A fitted model's guesses.

tetragonal ScBa2SbO3 [#129] was studied in ML-r²SCAN+rVV10, where its bulk modulus B0 equals 69 GPa.

orthorhombic Pt4Hg28Cu10Rb7 [#44] was studied in ML-r²SCAN+rVV10, where its bulk modulus B0 equals 41.8 GPa.

tetragonal Zn9AgIr2 [#123] was studied in ML-r2SCAN, where its bulk modulus B0 equals 141 GPa.

monoclinic Pb2GeSe4O12 [#14] was studied in ML-r2SCAN, where its bulk modulus B0 equals 44.8 GPa.

monoclinic SrSbI3 [#14] was studied in ML-r2SCAN, where its bulk modulus B0 equals 11.3 GPa.

Within ML-r²SCAN+U, rhombohedral MnZn4O5 [#160] is found to have a bulk modulus B0 of 142 GPa.

Within ML-r²SCAN+U, monoclinic Rh7Mo9Li7O32 [#8] is found to have a bulk modulus B0 of 154 GPa.

Within ML-r2SCAN, Bi2BePSe [P-6m2] is found to have a bulk modulus B0 of 47.0 GPa.

monoclinic VSO4·3H2O [#9] was studied in ML-r2SCAN, where its bulk modulus B0 equals 40.7 GPa.

tetragonal IrCa2CuN2 [#136] was studied in ML-r2SCAN, where its bulk modulus B0 equals 114 GPa.

YbZn11 [I41/amd] was studied in ML-r2SCAN, where its bulk modulus B0 equals 89 GPa.

Within ML-r2SCAN, orthorhombic NaSiON [#46] is found to have a bulk modulus B0 of 114 GPa.

Within ML-r2SCAN, orthorhombic GaYLa2O6 [#36] is found to have a bulk modulus B0 of 127 GPa.

orthorhombic AgCu7Rb8Te8 [#64] was studied in ML-r²SCAN+rVV10, where its bulk modulus B0 equals 19.6 GPa.

Mg20Ni15Ir3Rh2 [P4/mmm] was studied in ML-r2SCAN, where its bulk modulus B0 equals 110 GPa.

SrPt2MgPd [I-4m2] was studied in ML-r2SCAN, where its bulk modulus B0 equals 102 GPa.